Estimates, from a fitted model

# ML-estimated lattice parameter a [Å]; ML-estimated volume per atom [Å³]; ML-estimated Debye temperature θ_D [K]; ML-estimated elastic modulus E [GPa]
tetragonal B<sub>2</sub>Rh<sub>5</sub>Sc<sub>2</sub>Si (P4/mbm, No. 127) 9.1 12.9 443 265
cubic Ba<sub>3</sub>Pb (Pm-3m, No. 221) 5.95 46 121 23.8
cubic AlAu<sub>3.5</sub>Zn<sub>0.5</sub> (P2<sub>1</sub>3, No. 198) 7.0 16.3 182 90
trigonal Li<sub>2</sub>O<sub>2</sub>S (P-3m1, No. 164) 4.37 11.9 471 60
tetragonal YbGa<sub>5</sub>Pt (P4/mmm, No. 123) 4.28 18.1 256 105
Ho0.95Er0.05ZrSn (I4/mmm) 4.28 25 251 107
YPd5Sn (P63/mmc) 4.58 16.9 282 145
cubic K<sub>0.2</sub>Bi<sub>1.8</sub>O<sub>3</sub> (Pm-3m, No. 221) 8.6 16.7 233 73
cubic La<sub>21</sub>Mn<sub>8</sub>Sn<sub>7</sub>N<sub>12</sub> (Fm-3m, No. 225) 8.2 23 246 96
trigonal KHoIr<sub>2</sub>P<sub>2</sub> (P-3m1, No. 164) 4.90 20 237 103
hexagonal YNi<sub>0.2</sub>Co<sub>3.8</sub>Si (P6/mmm, No. 191) 5.28 13.7 425 193
La10Se19 (P42/n) 6.01 26 254 88
tetragonal NdSmV<sub>2</sub>O<sub>8</sub> (I4<sub>1</sub>/amd, No. 141) 7.3 14.2 392 119
hexagonal Lu<sub>0.5</sub>Ho<sub>0.5</sub> (P6<sub>3</sub>/mmc, No. 194) 3.50 30 181 68
AgH (Fm-3m) 3.58 11.2 231 53
tetragonal YNiOC (P4/nmm, No. 129) 3.72 12.7 438 175
CuPt3 (Fm-3m) 4.33 14.2 273 206
Pr3FeO (Pm-3m) 5.25 23 208 74
cubic Mn<sub>2.74</sub>Pt<sub>0.26</sub>In (P-43m, No. 215) 5.99 15.8 290 125
tetragonal Ba<sub>0.63</sub>Sr<sub>0.37</sub>MoO<sub>4</sub> (I4<sub>1</sub>/a, No. 88) 5.54 15.8 312 74
hexagonal Ti<sub>3</sub>Si<sub>0.4</sub>Ge<sub>0.6</sub>C<sub>2</sub> (P6<sub>3</sub>/mmc, No. 194) 3.09 12.1 730 318
Dy26Ir8O9 (P4/mbm) 7.5 20 231 114
hexagonal Sr<sub>5</sub>Nb<sub>2</sub>Cl<sub>2</sub>O<sub>9</sub> (P6<sub>3</sub>/mmc, No. 194) 5.45 17.7 330 88
cubic MnNi<sub>13</sub> (Fm-3c, No. 226) 6.4 11.1 451 224